- CoTiN2 (space group I41/amd): ML-r2SCAN degree of spin polarization of the current -11 %
- CaIr₁₈W₁₈C₉ (space group Ima2): ML-r2SCAN degree of spin polarization of the current 3 %
- NbTaMn4 (space group F-43m): ML-r2SCAN degree of spin polarization of the current -3 %
- GdCu (space group Pm-3m): ML-r2SCAN degree of spin polarization of the current -15 %
- AcRhReO₆ (space group P312): ML-r2SCAN degree of spin polarization of the current 100 %
- Pd2CuSb (space group Fm-3m): ML-r2SCAN degree of spin polarization of the current 13 %
- Sc₂Mo₃Sn₄ (space group P2₁/c): ML-r2SCAN degree of spin polarization of the current -2 %
- MoCr₂Rh₉ (space group C2/m): ML-r2SCAN degree of spin polarization of the current -3 %